Estimates for ideal, clean interfaces

estimated r2SCAN+rVV10 gives hexagonal ZnS(0001)B covered by rhombohedral Sr$_{2}$NBr(0001) a work of separation of 0.25 J/m².
estimated r2SCAN+rVV10 predicts that monoclinic LaNbO$_{4}$(22$\bar{1}$) covered by tetragonal AgGaSe$_{2}$(101) has a work of separation of 0.65 J/m².
estimated r2SCAN+rVV10 gives layered LiNbO$_{2}$(0001) covered by rhombohedral Sb(0001) (remark: this method failed a lab check: work of separation) a work of separation of 0.51 J/m².
estimated r2SCAN+rVV10 predicts that cubic ZrC(100) covered by orthorhombic V$_{3}$B$_{4}$(112) has a work of separation of 3.45 J/m².
estimated r2SCAN+rVV10 predicts that palmierite-type Ba$_{3}$V$_{2}$O$_{8}$(0001) covered by tetragonal Ba$_{2}$SnO$_{4}$(001) has a work of separation of 0.53 J/m².
estimated r2SCAN+rVV10 predicts that the interface between Pb(111) and fluorite-type NiSi$_{2}$(110) (remark: this method has passed no lab check, and failed one on pairs that react) has a work of separation of 1.21 J/m².
estimated r2SCAN+rVV10 predicts that CaFe2O4-type SrY$_{2}$O$_{4}$(001) covered by cubic ScF$_{3}$(110) has a work of separation of 1.71 J/m².
estimated r2SCAN+rVV10 predicts that Pnma SrNbO3(100) on F-43m ZnSe(110) (remark: this method failed a lab check: work of separation) has a work of separation of 1.03 J/m².
estimated r2SCAN+rVV10 predicts that P21/m TaS3(10-2) on F-43m CdTe(100) (remark: this method failed a lab check: work of separation) has a work of separation of 0.22 J/m².
estimated r2SCAN+rVV10 gives tetragonal Sn(101) covered by orthorhombic Co$_{2}$Si(100) a work of separation of 3.21 J/m².
estimated r2SCAN+rVV10 gives hexagonal MoSe$_{2}$(0001) covered by TiSi$_{2}$(010) (Fddd) (remark: this method failed a lab check: work of separation) a work of separation of 0.48 J/m².
estimated r2SCAN+rVV10 gives scheelite-type SrZnF$_{4}$(001) covered by hexagonal Ti$_{2}$AlC(0001) (remark: this method failed a lab check: work of separation) a work of separation of 2.57 J/m².
estimated r2SCAN+rVV10 predicts that rocksaline MgMoN$_{2}$(10$\bar{1}$0) covered by tetragonal CuGaTe$_{2}$(103) has a work of separation of 1.32 J/m².
estimated r2SCAN+rVV10 predicts that hexagonal VP(10$\bar{1}$0) covered by cubic PtAl(100) has a work of separation of 2.2 J/m².
estimated r2SCAN+rVV10 predicts that monoclinic ScTaO$_{4}$(010) covered by cubic LaAlO$_{3}$(110) has a work of separation of 1.91 J/m².
estimated r2SCAN+rVV10 predicts that tetragonal ZrAl$_{3}$(001) covered by L12 NbIr$_{3}$(111) has a work of separation of 4.77 J/m².
estimated r2SCAN+rVV10 predicts that hexagonal Si$_{3}$N$_{4}$(10$\bar{1}$0) covered by hexagonal Zn(0001) (remark: this method failed a lab check: work of separation) has a work of separation of 1.69 J/m².
estimated r2SCAN+rVV10 gives cubic TaC(100) covered by fcc Au(111) a work of separation of 1.75 J/m².
estimated r2SCAN+rVV10 predicts that monoclinic Ni$_{3}$Sn$_{4}$(20$\bar{1}$) covered by tetragonal WB(001) has a work of separation of 2.9 J/m².
estimated r2SCAN+rVV10 predicts that D03 Fe$_{3}$Al(100) covered by tetragonal MoO$_{2}$(100) has a work of separation of 2.86 J/m².
estimated r2SCAN+rVV10 predicts that monoclinic Ni$_{3}$Sn$_{4}$(001) covered by tetragonal Pd$_{4}$Se(100) has a work of separation of 3.23 J/m².
estimated r2SCAN+rVV10 predicts that α-Cr$_{2}$O$_{3}$(01$\bar{1}$2) covered by tetragonal MoO$_{2}$(101) (remark: this method failed a lab check: work of separation) has a work of separation of 3.4 J/m².
estimated r2SCAN+rVV10 predicts that Pm-3m TmAu(111) on P-3m1 NiTe2(0001) has a work of separation of 1.93 J/m².
estimated r2SCAN+rVV10 gives tetragonal ScVO$_{4}$(100) covered by tetragonal PdHg(110) (remark: this method failed a lab check: work of separation) a work of separation of 0.53 J/m².